Neural-network predictions for known or invented materials:

crystal & space group & system & method & remark & result \\
\hline
HfB2 in contact with Si(100) & - & - & ML-r2SCAN & - & interface energy 2.24 J/m² \\
a-Si0.59Ta0.41O1.772N0.289 & - & - & ML-r2SCAN & a learned potential made the glass & estimated gap with tail states 2.88 eV \\
Mg8BeTe9 & P21/c, monoclinic & - & ML-r2SCAN+rVV10 & - & formation energy -0.89 eV/atom \\
Sr2MgTeO6 & I4/mmm, tetragonal & - & ML-r2SCAN and HSE06 & - & electronic permittivity 3.40 \\
Ba3Y2CrO8(10-1) & P21, monoclinic & from the bulk band edges & ML-HSE06 & - & ionization potential 4.47 eV \\
HfN(100)/single-layer ZrSe2 junction & - & - & ML-r2SCAN+rVV10 with HSE06 band edges & this method failed a lab check & electron barrier 0.21 eV \\
LiCo3Fe7GeO16 & P-1, triclinic & - & ML-r2SCAN+U & without LO-TO splitting & highest zone-center phonon 675 cm-1 \\
BaLu2O4 & Pnma, orthorhombic & Zr_Lu center, under the most favorable growth conditions for the defect & ML-r2SCAN with HSE06 band edges & further charges may be stable & formation energy with Fermi level in mid gap -1.45 eV \\
La2ZrO5 & R3m & - & ML-HSE06 & - & estimated band gap 5.09 eV \\
Ca3O(OH)4 & P-3m1 & - & ML-r2SCAN+rVV10 & - & formation energy -2.23 eV/atom \\
PrHoMg2Sn2 & I4mm, tetragonal & - & ML-r2SCAN & - & shear modulus 39.9 GPa \\
monoclinic As2Te3(001) covered by cubic KMgF3(100) & - & - & ML-r2SCAN+rVV10 & this method failed a lab check & work of separation 0.27 J/m² \\
BaRh2F8 & P1 & (011) surface, from the bulk band edges & ML-HSE06 & - & ionization potential 7.94 eV \\
RhTe2/single-layer PtS2 junction & - & - & ML-r2SCAN+rVV10 & - & unrelaxed work of separation 0.34 J/m² \\
Mg2In2Te5 & C2, monoclinic & calculated at 300 K & ML-r2SCAN+rVV10 & - & isotopically pure lattice thermal conductivity 2.68 W/(m K) \\
HfMnNi6 & Fm-3m, cubic & - & ML-r2SCAN & - & shear modulus 92 GPa \\